formula, method, interface energy per unit area [J/m2]
TiIr₃/AlAs(001) Schottky contact, ML-r²SCAN, 0.81
ZrB12 on β-Ga2O3(-201), ML-r²SCAN, -0.55
ScSe on AlGaAs2(110), ML-r²SCAN, 0.14
Co/InAs(001) Schottky contact, ML-r²SCAN, 1.71
PtSi/CdS(0001̄) Schottky contact, ML-r²SCAN, 0.86
CoSi/AlSb(110) Schottky contact, ML-r²SCAN, 1.52
ZrCr2 on AlGaSb2(001), ML-r²SCAN, 0.23
ScNiSi/ZnTe(001) Schottky contact, ML-r²SCAN, 0.36
RhIn/SiGe(001) Schottky contact, ML-r²SCAN, 0.25
HfSi/InGaP₂(001) Schottky contact, ML-r²SCAN, 0.52
Co2Si on AlGaN2(000-1), ML-r²SCAN, 2.45
ZrC/F-terminated diamond(110) Schottky contact, ML-r²SCAN, -3.57
NbS on Cd2SeTe(110), ML-r²SCAN, 0.14
ErAs/AlGaAs₂(110) Schottky contact, ML-r²SCAN, 0.83
Tl/Ga₂AsSb(110) Schottky contact, ML-r²SCAN, 0.51
PtBi/AlGaAs₂(110) Schottky contact, ML-r²SCAN, 0.57
La/AlP(110) Schottky contact, ML-r²SCAN, -2.29
Ca₃Au/GaN(0001) Schottky contact, ML-r²SCAN, 0.73
Au₅Sn/β-Ga₂O₃(001) Schottky contact, ML-r²SCAN, 1.01
Ta2AlC on InP(001), ML-r²SCAN, 0.38
RuZn₃/Si(110) Schottky contact, ML-r²SCAN, 0.55
ScNi₂Ga/F-terminated diamond(110) Schottky contact, ML-r²SCAN, -4.31
Ni₃Sn₄/c-BN(001) Schottky contact, ML-r²SCAN, 4.77
ScB₂/6H-SiC(0001̄) Schottky contact, ML-r²SCAN, 0.82